Approximate values from a learned model for real and hypothetical materials (not first-principles results).

We ran ML-DFT (r2SCAN) on Ba2F12Gd3I in P-1, No. 2 (remark: without LO-TO splitting) and found that its maximum zone-center phonon frequency (no LO-TO splitting) is 446 cm^-1.